Zn9Ge15Ru7N9 in P4/mmm
functional: ML-r2SCAN
electronic density of states at the Fermi level N(E_F): 0.176 per eV per atom

CuZn2AsTe2 in I-4m2, temp. 300 K
functional: ML-r2SCAN
median lifetime of heat-carrying phonons: 55 ps

BiGa(BO3)2 in C2
functional: ML-r2SCAN with spin–orbit coupling
r²SCAN bandgap including SOC: 4.01 eV

Na2HgTeS in P3m1
functional: ML-r2SCAN+rVV10 shifted to the HSE06 gap
Δn(λ → ∞): 0.31

P2N6H10S in P2_1/c
functional: ML-r2SCAN+rVV10 shifted to the HSE06 gap
ideal PCE at 0.5 μm absorber thickness (direct transitions only): 0.0 %

Hf3In3Fe7CoPt6 in R3
functional: ML-r2SCAN
cohesive energy of the solid: 5.36 eV per atom

W3AuPd4 in P4/mmm
functional: ML-r2SCAN
Pugh's ratio B/G: 2.56

Ag2NiZn in P63/mmc
functional: ML-r2SCAN
hyperbolic bandwidth: 0.000 eV